Approximate values from a learned model for materials that may not exist (not first-principles results)

an ML model of a learned potential predicts that a-Ga₄₈Si₉Se₆S₃₇ has a density ρ of 3.72 g/cm3.

an ML model of a learned potential gives a-(Al₂O₃)₀.₄₂₉(SiO₂)₀.₃(MgO)₀.₂₇₁ a density ρ of 2.74 g/cm3.

an ML model of a learned potential predicts that a-(La₂O₃)₀.₄₄₄(SiO₂)₀.₃₈₇(Al₂O₃)₀.₁₆₉ has a density ρ of 4.88 g/cm3.

an ML model of a learned potential gives amorphous S19Te81 a density ρ of 5.40 g/cm3.

an ML model of a learned potential predicts that a-As₂₉Sb₁₈Te₄₄Se₉ has a density ρ of 5.51 g/cm3.

an ML model of a learned potential predicts that amorphous As88Sc12 oxide has a density ρ of 3.53 g/cm3.

an ML model of a learned potential gives a-Na₆Ge₅₃Te₄₁ a density ρ of 5.21 g/cm3.

an ML model of a learned potential gives amorphous Al78Si22 oxynitride with 24% N a density ρ of 2.89 g/cm3.

an ML model of a learned potential predicts that a-As₁₅Te₉S₇₆ has a density ρ of 2.81 g/cm3.

an ML model of a learned potential predicts that a-Si₀.₈₇Sc₀.₁₃O₁.₆₈₅N₀.₁₆₇ has a density ρ of 2.43 g/cm3.

an ML model of a learned potential gives a-Si₁₂Te₂₁Se₆₇ a density ρ of 4.19 g/cm3.

an ML model of a learned potential gives a-(Al₂O₃)₀.₃₉₁(SiO₂)₀.₄₉₆(Sc₂O₃)₀.₁₁₃ a density ρ of 2.76 g/cm3.

an ML model of a learned potential predicts that amorphous Ge11As12Se77 has a density ρ of 4.07 g/cm3.

an ML model of a learned potential predicts that a-Si₀.₅₅Al₀.₄₅O₁.₁₀₁N₀.₄₅ has a density ρ of 2.73 g/cm3.

an ML model of a learned potential predicts that a-Si₀.₆₆Al₀.₃Ti₀.₀₄O₁.₃₄₅N₀.₃₃₆ has a density ρ of 2.59 g/cm3.

an ML model of a learned potential gives amorphous Ge30Si13Se43Te14 a density ρ of 4.27 g/cm3.

an ML model of a learned potential gives a-Si₀.₈₂Sc₀.₁₈O₁.₂₅₁N₀.₄₃₉ a density ρ of 2.69 g/cm3.

an ML model of a learned potential gives amorphous Ga14Sc8Te30Si48 a density ρ of 4.16 g/cm3.

an ML model of a learned potential gives a-Ge₆Sb₁₃Te₇₁Se₁₀ a density ρ of 5.69 g/cm3.

an ML model of a learned potential predicts that a-Ga₀.₉Ti₀.₀₆La₀.₀₄O₀.₇₈₁N₀.₄₉₉ has a density ρ of 4.58 g/cm3.

an ML model of a learned potential gives amorphous As58Te42 a density ρ of 5.24 g/cm3.

an ML model of a learned potential gives a-Ga₇Ge₂₈Se₂₅S₄₀ a density ρ of 3.37 g/cm3.

an ML model of a learned potential gives a-As₁₂Sb₂₀S₆₈ a density ρ of 3.41 g/cm3.

an ML model of a learned potential gives a-(Al₂O₃)₀.₄₄₉(TeO₂)₀.₅₅₁ a density ρ of 3.83 g/cm3.